Surrogate-model predictions

Fm-3m HoAs(100) on R-3m Ti8C5(01-12); estimated r²SCAN+rVV10; work of separation (WoS) 1.74 J/m^2